monoclinic Se4SnZr [C2/c] by ML-r2SCAN => electron density of states mass 1.0 m_e
Ca16MnSi7O32 [P1] by ML-r2SCAN => highest longitudinal phonon frequency at gamma 1045 cm-1
Li2NiSiO4 [Pc] by ML-r2SCAN+U => distance to the next valence band of its spin 0.01 eV
Na2MgPdH6 [P4/mmm] by ML-r2SCAN => bulk over shear modulus 1.4
hexagonal magnesium metal [P63/mmc], neutral vacancy, Mg-rich regime by ML-r2SCAN => change of net moment 0.0 μB
rhombohedral F2Pb2S [R3m] by ML-r2SCAN+rVV10 => cohesive energy 3.9 eV/atom
rhombohedral Au2Si15Ta [R-3m] by ML-r2SCAN => density 4.7 g/cm³
orthorhombic Ca5Pd6Y [Cmmm] by ML-r2SCAN => reflectance (dip in reflectance) 41 %